Estimated by a model fitted to DFT

## WS2 (P63/mmc), migration of the phosphorus interstitial, bulk 2H, 3+ charge state
estimated HSE06 hybrid DFT results
migration barrier: 1.46 eV

## cubic BAs (F-43m), Y_B–V_B complex
estimated HSE06 hybrid DFT results
binding energy (positive if they attract) (between neutral defects): 1.05 eV

## Si2N2O (Cmc21), migration of the yttrium interstitial, orthorhombic, 3+ charge state
surrogate r2SCAN meta-GGA results
migration barrier: 1.31 eV

## monoclinic ZrO2 (P21/c), interstitial Cl next to interstitial Co
ML-HSE06 hybrid DFT results
binding energy (positive if they attract) (Cl_i(-1) + Co_i(-1) → Cl_i–Co_i(-2)): 0.36 eV